Surrogate-model predictions for known or invented materials

Calculations on amorphous S83Y17 oxynitride with 14% N with an ML model of a learned potential yield a density ρ of 3.28 g cm⁻³.

Calculations on gallium-antimony-sulfur glass (24 at.% Ga, 46 at.% Sb and 30 at.% S) with an ML model of a learned potential yield a density ρ of 4.95 g cm⁻³.

With an ML model of a learned potential, we obtain for Al20.4Si16Sr3.6O48.1N12 glass a density ρ of 2.94 g cm⁻³.

With an ML model of a learned potential, we obtain for Si-Y-Sc-O glass (cation ratio Si:Y:Sc = 67:19:14) a density ρ of 2.96 g cm⁻³.

Calculations on amorphous As68Al32 oxynitride with 24% N with an ML model of a learned potential yield a density ρ of 3.76 g cm⁻³.

Calculations on amorphous As73Mg17Ge10 oxynitride with 36% N with an ML model of a learned potential yield a density ρ of 3.97 g cm⁻³.

With an ML model of a learned potential, we obtain for germanium-silicon-antimony-tellurium-selenium glass (13 at.% Ge, 21 at.% Si, 25 at.% Sb, 33 at.% Te and 8 at.% Se) a density ρ of 4.92 g cm⁻³.

Calculations on germanium-silicon-tellurium glass (16 at.% Ge, 22 at.% Si and 62 at.% Te) with an ML model of a learned potential yield a density ρ of 4.58 g cm⁻³.